## Ca4ZrN4 (space group P-1), V_N center
ML-DD-RSH-CAM results
remark: further charges may be stable
transition level ε(1+/0) measured from the VBM: 2.55 eV